NbS₂/ML MoS₂ contact / ML-r²SCAN+rVV10 with HSE06 band edges (remark: this method failed a lab check) / electron barrier: 1.7 eV
Zn₂VN₃ [No. 36], point defect v_{N} / ML-r²SCAN with HSE06 band edges (remark: further charges may be stable) / transition level above valence band (+1/0): 1.8 eV